Estimates for ideal, clean interfaces

Formula, Method, Remark, Interfacial work of separation [J m⁻²]
Re(0001) on TaN(10−11) (ε-TaN structure), ML-estimated r2SCAN+rVV10, "this method has passed no lab check, and failed one on pairs that react", 3.81
monoclinic LuNbO4 (010) covered by cubic Nb3Sn (110), ML-estimated r2SCAN+rVV10, this method failed a lab check: work of separation, 1.6
cubic MgTe2 (100) covered by cubic CaTe (100), ML-estimated r2SCAN+rVV10, -, 0.31
Rh (001) on top of MgF2 (100) (rutile type), ML-estimated r2SCAN+rVV10, this method failed a lab check: a work of adhesion's change between two substrates, 0.56